ML estimates for known or invented materials (not first-principles results):

## Ba2AgSb in Fm-3m, Sn on Sb's site, in the growth that favours it most
ML-r²SCAN+rVV10 with HSE06 band edges results
remark: further charges may be stable
formation energy with Fermi level at valence band top (charge 0): 0.4 eV

## orthorhombic titania (TiO2) in Pca2_1, #29, O interstitial, at the chemical potential limit most favorable to the defect
ML-r²SCAN with HSE06 band edges results
remark: further charges may be stable
formation energy with Fermi level at valence band top (charge 0): 3.4 eV

## tetragonal MgHgCd2Se4 in I-42m, #121, antisite Cd on the Hg sublattice, at the chemical potential limit most favorable to the defect
ML-r²SCAN+rVV10 with HSE06 band edges results
remark: further charges may be stable
formation energy with Fermi level at valence band top (charge 0): 0.0 eV

## cubic Zn4P6N12S in I-43m, #217, N vacancy, at the chemical potential limit most favorable to the defect
ML-r²SCAN with HSE06 band edges results
remark: further charges may be stable
formation energy with Fermi level at valence band top (charge 0): 3.0 eV

## hexagonal K3SrBe5AuO7 in P6_3/mmc, #194, substitutional Pm on the Sr site, at the chemical potential limit most favorable to the defect
ML-r²SCAN with HSE06 band edges results
remark: further charges may be stable
formation energy with Fermi level at valence band top (charge 0): 1.7 eV

## hexagonal Er3CuSnS7 in P6_3, #173, substitutional Nb on the Sn site, at the chemical potential limit most favorable to the defect
ML-r²SCAN with HSE06 band edges results
remark: further charges may be stable
formation energy with Fermi level at valence band top (charge 0): 1.6 eV

## cubic CdBe3Te4 in P-43m, #215, substitutional N on the Te site, at the chemical potential limit most favorable to the defect
ML-r²SCAN+rVV10 with HSE06 band edges results
remark: further charges may be stable
formation energy with Fermi level at valence band top (charge 0): 3.3 eV

## AgGeS in Pnma, C on S's site, in the growth that favours it most
ML-r²SCAN with HSE06 band edges results
remark: further charges may be stable
formation energy with Fermi level at valence band top (charge 0): 3.4 eV